Neural-network predictions (not first-principles results).

We ran ML-r²SCAN+rVV10 on Tl4NpS4 [C2/m] and found that its formation enthalpy is -0.94 eV/atom.